crystal & space group & system & functional & ionization energy [eV] \\
\hline
MnAt$_{2}$ & P-3m1 & (0001) surface plane & ML-r²SCAN+rVV10 & 5.69 \\
YPb$_{2}$SbO$_{6}$ & C2/m & (11-2) surface plane & ML-r²SCAN & 5.74 \\
ZnBeO2 & P41212 & (101) surface & ML-r²SCAN+D4 & 6.45 \\
ZnMg4Se5 & I-4 & (101) surface & ML-r²SCAN+rVV10 & 6.32 \\
(10-1)-oriented monoclinic RbLuGe2Te6 surface & C2/c, #15 & - & ML-r²SCAN+rVV10 & 4.95 \\
Cd$_{2}$HgMgS$_{4}$ & Pmn2$_{1}$ & (210) surface plane & ML-r²SCAN+rVV10 & 6.36 \\
CdBaO$_{2}$ & Cmcm & (010) surface plane & ML-r²SCAN+U & 4.69 \\
RuYbRa$_{2}$O$_{6}$ & Fm-3m & (111) surface plane & ML-r²SCAN & 3.00 \\
GaKSBr$_{2}$ & Immm & (101) surface plane & ML-r²SCAN & 6.21 \\
SnZnTlCsTe$_{4}$ & C2/c & (001) surface plane & ML-r²SCAN & 4.60 \\
rubidium hexafluorotitanate & Pbcn & (010) surface plane & ML-r²SCAN+rVV10 & 8.02 \\
AgYBaSe$_{2}$S & Cmcm & (100) surface plane & ML-r²SCAN+rVV10 & 4.72 \\